Output of a DFT surrogate (not simulated directly)

compound & space group & system & functional & remark & result \\
\hline
a-Al0.54Hf0.26Y0.12La0.08OxNy (N/(N+O) = 0.52) & - & - & ML-r2SCAN meta-GGA & a learned potential made the glass & static relative permittivity εr 16.2 \\
Ca2Sn & Fm-3m & (110) surface & ML-r2SCAN meta-GGA & - & VBM depth below vacuum 3.31 eV \\
rhombohedral Be2(BO3)Br & R-3c & - & ML-HSE06 hybrid DFT & - & optical permittivity ε_opt 2.58 \\
orthorhombic Rb3InAs2 & Ibam & - & ML-r2SCAN meta-GGA & - & optical permittivity ε_opt 6.43 \\
TlCuZrS3 & C2/c & - & ML-HSE06 hybrid DFT & - & optical permittivity ε_opt 8.1 \\
Pb0.5Sr0.5HfO3/Pb0.5Ba0.5TiO3 heterostructure, pseudomorphic on Ca0.5Pb0.5SnO3(001) & - & - & an ML model of a dielectric-dependent hybrid with spin–orbit coupling & this method failed a lab check & band offset CBM(Ba0.5Pb0.5TiO3) − CBM(Sr0.5Pb0.5HfO3) -1.55 eV \\
rhombohedral CaCd3(CO3)4 & R-3 & - & ML-r2SCAN meta-GGA & - & low-frequency dielectric constant 9.0 \\
cubic neodymium oxychloride & Fm-3c & - & ML-HSE06 hybrid DFT & 4f levels left out & estimated VBM–CBM gap 6.02 eV \\
YAu on amorphous Al2O3 & - & - & ML-r2SCAN meta-GGA & a learned potential made the glass & unrelaxed W_sep 2.70 J m⁻² \\
a-Ti0.48Zn0.45Si0.07O1.55 & - & - & an ML model of a learned potential & - & mass density (ρ) 4.30 g/cc \\
tetragonal Ti5Re4Ni & P4/mmm & Re vacancy diffusion, path: the easiest & ML-r²SCAN on a learned potential's paths & - & migration energy 2.61 eV \\
amorphous S32Se68 & - & - & ML-r²SCAN+D3 & a learned potential made the glass & per-atom formation energy 0.08 eV/atom \\
monoclinic K4Pb9 & P2_1/m & - & ML-r2SCAN meta-GGA & - & κL (avg., isotopically pure, 300 K, r2SCAN-BTE) 0.295 W/m·K \\
trigonal strontium magnesium niobate & P-3m1 & (11-24) slab & an ML model of the study of adsorption in HSE06+D4 (starting from r²SCAN's structures) & - & E_ads(Cl) from HSE06+D4 -0.18 eV \\
P4_2/mnm IrO2(101) on top of Ibam SiS2(110), fit 2 & - & - & ML-r²SCAN+rVV10 with HSE06 band edges & this method failed a lab check & n-type SBH 2.02 eV \\
Fm-3m Ir(111) on F-43m BN(110) & - & - & ML-r²SCAN+rVV10 & this method failed a lab check & interfacial work of separation 2.11 J m⁻² \\